These calculated values have been blurred a little, so none is exact

When the nearest-neighbour configuration of substitutional Ca on the Hf site and substitutional F on the O site in monoclinic HfO2 is calculated with approximate HSE06, the binding energy for E_F pinned at mid-gap is 1.2 eV. We ran approximate HSE06 on C at an Al site paired with a missing O atom in α-Al2O3 (remark: C_Al–v_O(-1) can rearrange into a lower defect; C_Al–v_O(-2) can rearrange into a lower defect; C_Al–v_O can rearrange into a lower defect) and found that its thermodynamic charge transition level (-1/-2) from the valence band is 6.52 eV. We ran approximate HSE06 on the C_O-Sr_Zr pair in monoclinic ZrO2 and found that its transition level below conduction band (-1/-2) is 1.47 eV. We ran approximate HSE06 on substitutional O on the C site directly beside Ge at a site normally held by Si in 4H-SiC and found that its +2/+1 level below the conduction band minimum is 1.39 eV.